# Values estimated by a neural network for possibly hypothetical materials (not first-principles results)

We ran ML-DFT-r2SCAN on trigonal Zn2FeAgF8 (P-31c, #163) and found that its modulus of elasticity in shear is 18.6 GPa.